Estimates for ideal, clean interfaces

{"compound": "V3B4(001)/LiF(100) junction", "method": "ML-predicted r²SCAN+rVV10", "remark": "this method failed a lab check: work of separation", "work of separation [J/m²]": 0.56}